# Estimates from a network trained on simulations

crystal & symmetry & case & theory & result \\
\hline
Sn & I4$_{1}$/amd & dilute solid solution of gallium & ML-r²SCAN & heat of solution with respect to the pure elemental solute 0.26 eV \\
Y$_{4}$TeAsSe$_{2}$ & P2/m & - & ML-r2SCAN+rVV10 & shear modulus G 45.3 GPa \\